PaAs2(001)/trigonal SiO2(10-10)
functional: ML-r²SCAN+rVV10
remark: this method failed a lab check
work of separation per unit area: 1.89 J/m²